Formula; Symmetry; Case; Method; Remark; Result
tetragonal Rh2In3; I4/mmm; (112) surface; ML-r2SCAN; -; work function 4.37 eV
trigonal Sc4In3Cu2Rh3Au2; P-3m1; -; ML-r2SCAN; -; enthalpy of formation -0.66 eV per atom
orthorhombic YFe2C2; Fddd; -; ML-r2SCAN; -; incompressibility 201 GPa
Ti(0001)/AlF3(11−20) interface; -; -; ML-r2SCAN+rVV10; this method failed a lab check; W_sep 1.42 J m-2
orthorhombic CaSn2Se3; Immm; -; ML-r2SCAN+rVV10; -; G-modulus 31.2 GPa
monoclinic ScCo5C4; C2/m; (11-2) surface; ML-r2SCAN; -; work function 4.34 eV
Si4Mg2Al3; R-3m; (0001) surface; ML-PBEsol; -; work function 3.93 eV
rhombohedral Se; R-3m; Sr as a dilute alloying solute; ML-r2SCAN+rVV10; -; enthalpy of solution from the pure element -2.91 eV
P dissolved in Cu at 650 K; -; -; ML-r2SCAN; -; free energy of grain boundary segregation -0.85 eV
orthorhombic Ba5Ca10Mg6Rh2; Cmc21; -; ML-r2SCAN; -; estimated band gap 0.00 eV
orthorhombic Lu6Sn4Ge2Pd3; Pmmn; (010) surface; ML-r2SCAN; -; work function 3.83 eV
Al(111) [Fm-3m] on a CaGeN2(001) [I-42d] substrate; -; -; ML-r2SCAN+rVV10 with HSE06 band edges; this method failed a lab check; n-type Schottky barrier 1.94 eV
orthorhombic Mg2CdSSe2; Cmc21; diffusion of interstitial selenium, path: the easiest; ML-r2SCAN+rVV10 on a learned potential's paths; -; migration barrier 0.45 eV
orthorhombic AlCrInAgF8; Cmc21; (100) surface, from the bulk band edges; ML-r2SCAN+U; -; valence band maximum below the vacuum level 6.21 eV
tetragonal CsInS2; I-4m2; (101) surface; ML-r2SCAN; -; surface energy 0.31 J m-2
film of AlO2H(100) [Pnma] on BaTiO3(100) [Amm2]; -; -; ML-r2SCAN+rVV10 with HSE06 band edges; -; valence band discontinuity ΔEv (positive if higher in AlO2H) -0.47 eV
monoclinic Pd5Pt2; C2/m; (111) surface; ML-r2SCAN; -; surface energy 1.74 J m-2
orthorhombic Fr4PH2I3; Pbam; -; ML-HSE06; -; estimated band gap 3.31 eV
Cu(111)/Sr-terminated SrHfO3(010) interface; -; -; ML-r2SCAN+rVV10; this method failed a lab check; W_sep 0.93 J m-2
rhombohedral PtMoO4; R3; -; ML-HSE06; -; estimated band gap 2.29 eV
amorphous Ga12Se41S47; -; -; ML-r2SCAN+rVV10; a learned potential made the glass; formation energy E_f -0.09 eV per atom
orthorhombic NiPd7; Cmce; -; ML-r2SCAN; -; G-modulus 57 GPa
trigonal LaGeBO5; P31; magnesium incorporated on the lanthanum sublattice (Mg_La); ML-DD-RSH-CAM; further charges may be stable; (0/-1) CTL above the VBM 2.36 eV
SrZr3N4; P63/mmc; -; ML-HSE06; -; estimated band gap 0.00 eV
largely disordered Tl3Zr on amorphous Al2O3; -; -; ML-r2SCAN; a learned potential made the glass; unrelaxed work of separation 0.99 J m-2
amorphous Ge51In15S22Te12; -; -; ML-r2SCAN with HSE06's shift; "a learned potential made the glass; this method failed a lab check"; estimated band gap energy by the Tauc method 0.40 eV
PbTiO3–LaSc0.25Ga0.75O3 heterointerface, strained to Ba0.5Sr0.5HfO3 (001); -; -; an ML model of a dielectric-dependent hybrid with spin–orbit coupling; this method failed a lab check; conduction band discontinuity ΔEc (positive if higher in LaGa0.75Sc0.25O3) 2.71 eV
orthorhombic Ni5SiSb; Cmcm; (011) surface; ML-RPBE; -; Ead of S using RPBE -1.51 eV
orthorhombic Zr2GeO6; Pbcn; zirconium vacancy (V_Zr); ML-r2SCAN with HSE06 band edges; further charges may be stable; (+1/0) CTL above the VBM 1.39 eV
Bi2GeTe4(0001) [R-3m] on a ZnO(11-20) [P63mc] substrate, coincidence cell 2; -; -; ML-r2SCAN+rVV10; this method failed a lab check; W_sep 0.45 J m-2
NbB2(0001) [P6/mmm] on a SnSe2(0001) [P-3m1] substrate; -; -; ML-r2SCAN+rVV10 with HSE06 band edges; this method failed a lab check; n-type Schottky barrier 0.24 eV
monoclinic In2Ti2O7; P21/c; (001) surface; ML-r2SCAN; -; valence band maximum below the vacuum level 7.42 eV